Machine-learning estimates, not calculations

trigonal Sc2C(01-11)/tetragonal HfSiO4(101) interface
functional: surrogate r2SCAN+rVV10
remark: this method failed a lab check: work of separation
interfacial work of separation: 2.01 J/m²